Values estimated by a neural network (not calculations)

Crystal, Symmetry, Functional, Result
RbNa₂LiP₄Au₃, "Pmma, no. 51", ML-r²SCAN+rVV10, speed of sound (transverse waves) 1.82 km/s
Ta₃RuPd₂, "P4/mmm, no. 123", ML-DFT (r2SCAN), imaginary part of the interband dielectric function at 1.25 eV 37.0